Cu10Os2Pd3O20 (P-1) by ML-r2SCAN+U (remark: without LO-TO splitting) -> highest Γ-point phonon frequency 702 1/cm
gadolinium gallium chloride (Gd5Ga3Cl12) (P3221, #154) by ML-r2SCAN+rVV10 (remark: without LO-TO splitting) -> highest Γ-point phonon frequency 274 1/cm
Cu2HgSnTe2S2 (C2) by ML-r2SCAN+rVV10 (remark: without LO-TO splitting) -> highest Γ-point phonon frequency 303 1/cm
strontium magnesium telluride (Sr2MgTe3) (P-3m1, #164) by ML-r2SCAN+rVV10 (remark: without LO-TO splitting) -> highest Γ-point phonon frequency 212 1/cm
SbInPbS4 (Imma, #74) by ML-DFT (r2SCAN) (remark: without LO-TO splitting) -> highest Γ-point phonon frequency 295 1/cm
denningite-type MnTe2O5 by ML-r2SCAN+U (remark: without LO-TO splitting) -> highest Γ-point phonon frequency 780 1/cm
MgGaGeAs3 (Cc, #9) by ML-DFT (r2SCAN) (remark: without LO-TO splitting) -> highest Γ-point phonon frequency 312 1/cm
CrSbSe3 (Pnma) by ML-r2SCAN+rVV10 (remark: without LO-TO splitting) -> highest Γ-point phonon frequency 272 1/cm
magnesium iron fluoride (MgFeF5) (C2/c, #15) by ML-r2SCAN+U (remark: without LO-TO splitting) -> highest Γ-point phonon frequency 632 1/cm
lanthanum scandium oxide (LaScO3) (Pnma, #62) by ML-DFT (r2SCAN) (remark: without LO-TO splitting) -> highest Γ-point phonon frequency 675 1/cm
Mg2As2O7 (C2/c) by ML-hybrid DFT (HSE06) (remark: without LO-TO splitting) -> highest Γ-point phonon frequency 986 1/cm
sodium selenide (Na2Se5) (Pnma, #62) by ML-DFT (r2SCAN) (remark: without LO-TO splitting) -> highest Γ-point phonon frequency 268 1/cm
ordered Al0.25Ga1.75SeS2 (Fmm2, #42) by ML-r2SCAN+rVV10 (remark: without LO-TO splitting) -> highest Γ-point phonon frequency 446 1/cm
zinc vanadium oxide (Zn4V2O9) (P-3c1, #165) by ML-DFT (r2SCAN) (remark: without LO-TO splitting) -> highest Γ-point phonon frequency 779 1/cm
DyMo2SbO9 (C2/c) by ML-DFT (r2SCAN) (remark: without LO-TO splitting) -> highest Γ-point phonon frequency 986 1/cm
Sr2Gd2Mg3Te2O12 (Pmmn, #59) by ML-DFT (r2SCAN) (remark: without LO-TO splitting) -> highest Γ-point phonon frequency 741 1/cm